Surrogate-model predictions

| Formula | Case | Theory | Binding energy (positive if they attract) (Mn_Al(+1) + Re_Al(+2) → Mn_Al–Re_Al(+3)) [eV] |
|---|---|---|---|
| AlN | Mn-Re pair (Mn(Al)–Re(Al)) | surrogate HSE06 hybrid DFT | -0.54 |